Output of a DFT surrogate for real and hypothetical materials

interface of SrZr0.75Ti0.25O3 with Ba0.5Pb0.5SnO3, coherently strained to (001)-oriented PrScO3 by an ML model of a dielectric-dependent hybrid with spin–orbit coupling (remark: this method failed a lab check) => hole barrier from the first layer into the second -0.30 eV
β-Al1.5In0.5O3/β-AlIn0.5Ga0.5O3 on β-AlIn0.25Ga0.75O3(001) by an ML model of a dielectric-dependent hybrid with spin–orbit coupling (remark: this method failed a lab check) => hole barrier from the first layer into the second -0.30 eV
interface of lead metagermanate with CaSn0.5Ge0.5O3, coherently strained to (001)-oriented K0.5Ag0.5Ta0.75Sb0.25O3 by an ML model of a dielectric-dependent hybrid with spin–orbit coupling (remark: this method failed a lab check) => hole barrier from the first layer into the second 1.31 eV
interface of potassium niobate with Ba0.5Pb0.5HfO3, coherently strained to (001)-oriented BaTiO3 by an ML model of a dielectric-dependent hybrid with spin–orbit coupling (remark: this method failed a lab check) => hole barrier from the first layer into the second -0.52 eV
interface of β-(Al0.625Ga0.375)2O3 with β-(In0.25Ga0.75)2O3, coherently strained to (−201)-oriented β-Ga2O3 by an ML model of a dielectric-dependent hybrid with spin–orbit coupling (remark: this method failed a lab check) => hole barrier from the first layer into the second -0.58 eV
interface of β-Al0.5In0.25Ga1.25O3 with β-(Al0.75Ga0.25)2O3, coherently strained to (−201)-oriented β-Ga2O3 by an ML model of a dielectric-dependent hybrid with spin–orbit coupling (remark: this method failed a lab check) => hole barrier from the first layer into the second 0.52 eV
interface of β-AlIn0.25Ga0.75O3 with β-Al1.5In0.25Ga0.25O3, coherently strained to (−201)-oriented β-Al0.75Ga1.25O3 by an ML model of a dielectric-dependent hybrid with spin–orbit coupling (remark: this method failed a lab check) => hole barrier from the first layer into the second 0.14 eV
interface of β-Al1.25In0.5Ga0.25O3 with β-AlIn0.25Ga0.75O3, coherently strained to (010)-oriented β-Ga2O3 by an ML model of a dielectric-dependent hybrid with spin–orbit coupling (remark: this method failed a lab check) => hole barrier from the first layer into the second -0.07 eV
interface of Sr0.5Pb0.5Hf0.75Ge0.25O3 with SrZr0.25Sn0.75O3, coherently strained to (001)-oriented LaScO3 by an ML model of a dielectric-dependent hybrid with spin–orbit coupling (remark: this method failed a lab check) => hole barrier from the first layer into the second 1.29 eV
interface of potassium niobate with lead metastannate, coherently strained to (001)-oriented KTa0.5Sb0.5O3 by an ML model of a dielectric-dependent hybrid with spin–orbit coupling (remark: this method failed a lab check) => hole barrier from the first layer into the second -0.39 eV
KNbO3/SrHfO3 on K0.5Ag0.5NbO3(001) by an ML model of a dielectric-dependent hybrid with spin–orbit coupling (remark: this method failed a lab check) => hole barrier from the first layer into the second 0.38 eV
PbSnO3/Ba0.5Pb0.5TiO3 on Ba0.5Ca0.5HfO3(001) by an ML model of a dielectric-dependent hybrid with spin–orbit coupling (remark: this method failed a lab check) => hole barrier from the first layer into the second -0.23 eV
SrZr0.75Sn0.25O3/KTa0.5Nb0.5O3 on La0.5Bi0.5InO3(001) by an ML model of a dielectric-dependent hybrid with spin–orbit coupling (remark: this method failed a lab check) => hole barrier from the first layer into the second -0.63 eV
interface of NaNb0.75Sb0.25O3 with potassium niobate, coherently strained to (001)-oriented SrTiO3 by an ML model of a dielectric-dependent hybrid with spin–orbit coupling (remark: this method failed a lab check) => hole barrier from the first layer into the second -0.29 eV
interface of K0.5Ag0.5NbO3 with KTa0.75Nb0.25O3, coherently strained to (001)-oriented SrTiO3 by an ML model of a dielectric-dependent hybrid with spin–orbit coupling (remark: this method failed a lab check) => hole barrier from the first layer into the second 0.66 eV
interface of KNb0.25Sb0.75O3 with YGa0.25Lu0.75O3, coherently strained to (001)-oriented BaHf0.25Ge0.75O3 by an ML model of a dielectric-dependent hybrid with spin–orbit coupling (remark: this method failed a lab check) => hole barrier from the first layer into the second -0.95 eV
interface of K0.5Ag0.5TaO3 with CaHf0.5Sn0.5O3, coherently strained to (001)-oriented Sr0.5Ca0.5HfO3 by an ML model of a dielectric-dependent hybrid with spin–orbit coupling (remark: this method failed a lab check) => hole barrier from the first layer into the second 0.83 eV
interface of β-Al0.5In0.5GaO3 with β-(Al0.125Ga0.875)2O3, coherently strained to (010)-oriented β-Al0.25In0.25Ga1.5O3 by an ML model of a dielectric-dependent hybrid with spin–orbit coupling (remark: this method failed a lab check) => hole barrier from the first layer into the second 0.15 eV
interface of silver niobate with LaAl0.25Sc0.75O3, coherently strained to (001)-oriented Sr0.5Ca0.5ZrO3 by an ML model of a dielectric-dependent hybrid with spin–orbit coupling (remark: this method failed a lab check) => hole barrier from the first layer into the second 0.84 eV
interface of β-Al0.25In0.5Ga1.25O3 with β-Al0.75In0.5Ga0.75O3, coherently strained to (001)-oriented β-Al0.5Ga1.5O3 by an ML model of a dielectric-dependent hybrid with spin–orbit coupling (remark: this method failed a lab check) => hole barrier from the first layer into the second 0.08 eV
interface of β-Al0.25In0.25Ga1.5O3 with β-(Al0.625Ga0.375)2O3, coherently strained to (010)-oriented β-Al0.5Ga1.5O3 by an ML model of a dielectric-dependent hybrid with spin–orbit coupling (remark: this method failed a lab check) => hole barrier from the first layer into the second 0.10 eV
interface of lead titanate with lead hafnate, coherently strained to (001)-oriented PbHfO3 by an ML model of a dielectric-dependent hybrid with spin–orbit coupling (remark: this method failed a lab check) => hole barrier from the first layer into the second 0.20 eV
interface of β-AlIn0.5Ga0.5O3 with β-(Al0.375Ga0.625)2O3, coherently strained to (010)-oriented β-Al0.5Ga1.5O3 by an ML model of a dielectric-dependent hybrid with spin–orbit coupling (remark: this method failed a lab check) => hole barrier from the first layer into the second -0.03 eV
interface of calcium hafnate with strontium stannate, coherently strained to (001)-oriented Sr0.5Pb0.5TiO3 by an ML model of a dielectric-dependent hybrid with spin–orbit coupling (remark: this method failed a lab check) => hole barrier from the first layer into the second 0.42 eV